Output of a DFT surrogate

1. KNbO3/PbHf0.5Ti0.5O3 on YScO3(001): an ML model of a dielectric-dependent hybrid + spin-orbit coupling (remark: this method failed a lab check) CBO (second layer relative to the first layer) 1.13 eV
2. SrTiO3/AgTa0.5Nb0.5O3 on SrTiO3(001): an ML model of a dielectric-dependent hybrid + spin-orbit coupling (remark: this method failed a lab check) CBO (second layer relative to the first layer) -0.34 eV
3. K0.5Ag0.5TaO3/CaSnO3 on GdScO3(001): an ML model of a dielectric-dependent hybrid + spin-orbit coupling (remark: this method failed a lab check) CBO (second layer relative to the first layer) 0.47 eV
4. junction between β-Ga$_{1.75}$In$_{0.25}$O$_3$ and β-In$_{0.5}$Al$_{1.5}$O$_3$, (001) orientation, at the in-plane lattice constant of β-Ga$_2$O$_3$: an ML model of a dielectric-dependent hybrid + spin-orbit coupling (remark: this method failed a lab check) CBO (second layer relative to the first layer) 0.95 eV